Surrogate-model predictions

{"compound": "Fm-3m Cu(100) on I4/mcm Zr2Si(211)", "method": "ML-estimated r2SCAN+rVV10", "interfacial work of separation [J/m^2]": 3.13}
{"compound": "cubic ZnSe(111)B with a rhombohedral Ba₂NF(0001) overlayer", "method": "ML-estimated r2SCAN+rVV10", "interfacial work of separation [J/m^2]": 0.71}
{"compound": "cubic ZnS(110) with a cubic Pd(111) overlayer", "method": "ML-estimated r2SCAN+rVV10", "remark": "this method failed a lab check: work of separation", "interfacial work of separation [J/m^2]": 1.5}
{"compound": "cubic NdZn(110) with a cubic RhSi(110) overlayer", "method": "ML-estimated r2SCAN+rVV10", "interfacial work of separation [J/m^2]": 2.83}